BaMg2Sc3Al10N15 (space group C2/m) by ML-r²SCAN → predicted band gap E_g 2.4 eV
Na4Cd3P3O12Cl (space group P-43n) by ML-HSE06 → predicted band gap E_g 4.9 eV
ZrCoAs2 (space group P4/nmm), (001)-oriented surface by ML-r²SCAN+rVV10 → specific surface energy 1.2 J/m^2
YScO3/LaAlO3, strained to KNbO3 (001) by an ML model of a dielectric-dependent hybrid with spin–orbit coupling (remark: this method failed a lab check) → CBO (LaAlO3 − YScO3) -1.2 eV
amorphous Ge24Sb43S33 (at.%) by ML-r²SCAN+rVV10 (remark: a learned potential made the glass) → E_form 0.0 eV per atom
amorphous Sn39Hf39Al22 oxide by ML-r²SCAN+rVV10 (remark: a learned potential made the glass) → Young's modulus of elasticity 143 GPa
SrNb3S6 (space group P6_3/mcm) by ML-r²SCAN → electrical resistivity at 300 K 102 μΩ-cm
SrTi0.25Ge0.75O3/KTaO3, strained to PbZr0.25Ti0.75O3 (001) by an ML model of a dielectric-dependent hybrid with spin–orbit coupling (remark: this method failed a lab check) → VBO (SrTi0.25Ge0.75O3 − KTaO3) 0.4 eV
TlNaGa2O4 (space group I-4) by ML-r²SCAN → bulk modulus K 73 GPa
HfAl3 deposited on H-terminated diamond(111) by ML-r²SCAN with HSE06 band edges (remark: this method failed a lab check) → E_c − E_F at the interface 4.8 eV
PbSnO3/K0.5Na0.5TaO3, strained to PbTiO3 (001) by an ML model of a dielectric-dependent hybrid with spin–orbit coupling (remark: this method failed a lab check) → VBO (PbSnO3 − K0.5Na0.5TaO3) 0.7 eV
MgMnTi2O6 (space group C2/c) by ML-HSE06 → electronic contribution to the dielectric constant 3.9
amorphous Ga29Ge12Te59 (at.%) by an ML model of a learned potential → mass density ρ_m 5.1 g/cm^3
amorphous (In2O3)0.429(SnO2)0.486(ZrO2)0.086 by ML-r²SCAN+rVV10 (remark: a learned potential made the glass) → material density 6.7 g/cm^3
V on InP(110) by ML-r²SCAN → interfacial energy -0.4 J/m^2
Gd3AlTe6 (space group Cmc21) by ML-r²SCAN+rVV10 → conduction-band effective mass 1.1 m0
CrV5(PO4)6 (space group P1) by ML-r²SCAN+U → predicted band gap E_g 0.5 eV
crystalline Ir3Ni–amorphous Al2O3 interface, with 7 O/nm² at the interface by ML-r²SCAN (remark: a learned potential made the glass) → W_sep (unrelaxed) 1.3 J/m^2
calcium zirconium trioxide (space group Pnma), iron substituting for zirconium (Fe_{Zr}), in the growth that favours it most by ML-r²SCAN with HSE06 band edges (remark: further charges may be stable) → E_form (E_F at midgap) 0.3 eV
LaIn3S6 (space group P2_1/m), neutral sulfur vacancy (V_{S}), S-rich by ML-r²SCAN → defect formation enthalpy ΔH_f 2.1 eV
cubic RuAl(110) on a monoclinic Sc2Si2O7(010) substrate by ML-r²SCAN+rVV10 with HSE06 band edges (remark: this method failed a lab check) → E_c − E_F at the interface 2.4 eV
calcium magnesium nitride (space group P-3m1), oxygen substituting for nitrogen (O_{N}) by ML-r²SCAN with HSE06 band edges (remark: further charges may be stable) → donor level (+/0) above E_v 3.3 eV
Pb(001) on TiN(001) (rock salt structure) by ML-r²SCAN+rVV10 (remark: this method failed a lab check) → W_sep 0.8 J/m^2
yttrium oxyborate (space group Cmc2_1) by ML-r²SCAN (remark: without LO-TO splitting) → ω_max(Γ) 924 1/cm